According to ML-r2SCAN, quasi-harmonic to first order, Mg18Mn3Al10Zn5 (P4/mmm) has a mean linear thermal expansion at 300 K by r2SCAN of 20 10⁻⁶/K.
According to ML-HSE06 + SOC, the interface of GaAs with GaAs0.1875P0.8125 on GaAs0.125P0.875(001) (remark: this method failed a lab check) has an electron barrier from the first layer into the second of 0.1 eV.